Neural-network predictions for possibly hypothetical materials

We ran ML-DFT (r2SCAN) on the (01-11) surface of Co15Ni2Sn (space group P-3m1) and found that its surface energy is 2.14 J/m^2. When ML Bi₂Se₃ supported on Fe(110) is calculated with ML-r²SCAN+rVV10, the Wad (unrelaxed) is 3.61 J/m^2. We ran ML-r²SCAN+rVV10 on TlScI₄ (space group C2/m) and found that its estimated band gap is 1.48 eV. We ran ML-DFT (r2SCAN) on an amorphous SiO₂/HfO₂ stack with an oxide layer whose cations are 50% europium and 50% thallium (remark: a learned potential made the glass; this method failed a lab check; the HfO2 is largely crystalline) and found that its threshold voltage shift is -0.833 V. We ran ML-HSE06 + SOC on the Si₀.₀₆₂₅Ge₀.₉₃₇₅/Si₀.₈₇₅Sn₀.₁₂₅ interface on Ge(110) (remark: this method failed a lab check) and found that its VBO (Si₀.₀₆₂₅Ge₀.₉₃₇₅ − Si₀.₈₇₅Sn₀.₁₂₅) is 0.37 eV. When amorphous Si75Mg13B12 oxide is calculated with ML-DFT (r2SCAN) (remark: a learned potential made the glass), the static dielectric constant ε0 is 4.40. We ran ML-DFT (r2SCAN) on W on top of O-terminated diamond(001) and found that its interfacial energy σ is -1.44 J/m^2. We ran ML-hybrid DFT (HSE06) on CdBa₃O₄ (space group Pm3̄m) and found that its formation enthalpy is -2.11 eV atom⁻¹.